Estimates, from a fitted model

The ML-estimated hardness of Al2FeS4 equals 3.04 gigapascals.